## Zn2TeSe [P3m1]
ML-r2SCAN+rVV10 results
remark: without LO-TO splitting
top optical phonon: 214 cm-1

## In0.25Al0.75P/Zn0.6875Cd0.3125S on Si(110)
ML-HSE06 + SOC results
remark: this method failed a lab check
hole barrier from the first layer into the second: 0.81 eV

## glassy B0.41Si0.34La0.25O1.215N0.304
ML-r2SCAN with HSE06's shift results
remark: a learned potential made the glass; this method failed a lab check
estimated Tauc gap: 5.20 eV

## monolayer WSe2 on a Sc(0001) electrode
ML-r2SCAN+rVV10 with HSE06 band edges results
remark: this method failed a lab check
electron barrier: 0.69 eV

## cubic AlAs(111)A/perovskite CaSnO3(010), lattice match 4
ML-r2SCAN+rVV10 results
remark: this method failed a lab check
work of separation: 2.22 J/m²

## HfZr2N4 [R-3m, #166]
ML-DFT-r2SCAN results
electronic permittivity by r2SCAN: 9.7

## BaPbHgO2I2 [Cm]
ML-r2SCAN+rVV10 results
hole mass: 1.54 m_e

## BaMgFe4O7 [P21, #4]
ML-r2SCAN+U results
hole mass: 24.7 m_e

## BaPdV2O8 [P-3, #147]
ML-DFT-HSE06 results
electronic permittivity: 4.51

## Sr2Ti(OH)8 [P21/c, #14], (100)-oriented surface, from the bulk band edges
ML-DFT-r2SCAN results
ionization energy: 6.05 eV

## GaSiTe [R-3m, #166], (0001)-oriented surface
ML-DFT-r2SCAN results
surface energy: 0.04 J/m2

## Y4Rh6PtGe6 [R3m, #160]
ML-DFT-r2SCAN results
phonon-limited resistivity at 300 K: 66 μΩ cm

## ErSeF [P4/nmm], F and Se on each other's sites, charge: 0
ML-DFT-r2SCAN results
energy to exchange two nearby atoms: 2.71 eV

## glassy 53In2O3·47Ga2O3
ML-DFT-r2SCAN results
remark: a learned potential made the glass
static dielectric constant: 14.1

## monolayer Bi2Se3 on a CoSi2(110) electrode
ML-r2SCAN+rVV10 with HSE06 band edges results
remark: this method failed a lab check
electron barrier: -0.61 eV

## amorphous SiO2/HfO2 with a mixed-oxide dipole layer (50% Lu, 50% Ra)
ML-DFT-r2SCAN results
remark: a learned potential made the glass; this method failed a lab check; the HfO2 is largely crystalline
threshold shift: -0.687 V

## antimony(III) oxide [P21/c, #14], (21-1)-oriented surface
ML-DFT-r2SCAN results
surface energy: 0.17 J/m2

## Sr2VO4F [Pbcm]
ML-r2SCAN+U, with HSE06's ε∞ results
static permittivity: 9.0

## AlTiTaN4 [Imma]
ML-DFT-r2SCAN results
shear modulus: 151 GPa

## ZnCaTi2N4 [R-3m]
ML-DFT-r2SCAN results
remark: without LO-TO splitting
top optical phonon: 697 cm-1

## amorphous Ti59W23Li18
ML-DFT-r2SCAN results
remark: a learned potential made the glass
density: 7.20 g/cm³

## MgNi2Si2 [Cmcm, #63], (001)-oriented surface
ML-RPBE results
adsorption energy of C by RPBE: 2.97 eV

## monolayer ZrNCl on a NiSi2(111) electrode
ML-r2SCAN+rVV10 with HSE06 band edges results
remark: this method failed a lab check
electron barrier: 0.25 eV

## glassy Ge9As7Te36Se48
ML-r2SCAN+D3 results
remark: a learned potential made the glass
formation energy: 0.00 eV/atom